Surrogate-model predictions

Within surrogate DFT-HSE06, the complex formed by interstitial Be and W at the Hf position in baddeleyite-type HfO₂ is found to have a binding energy of the complex (Fermi level at the host's own trapped hole's level, > 0 is attractive) of -0.66 eV.